Estimated by a model fitted to DFT

2H-AlN, C_N-Zn_Al pair by estimated HSE06 (remark: shallow levels aren't counted) → transition level above valence band (0/-1) 1.46 eV